* monolayer MoSSe (S side down) on Sb(0001): ML-r2SCAN+rVV10 with HSE06 band edges (remark: this method failed a lab check) electron barrier 0.1 eV